Y5N3S2 (R-3m), (0001) surface by an ML model of the study of adsorption in HSE06 (starting from r2SCAN's structures) => adsorption energy of CO by HSE06 -1.82 eV
N₁₈Sc₈Ti₉Zn (P4/mmm), (212) surface by ML-RPBE => adsorption energy of OH by RPBE -0.80 eV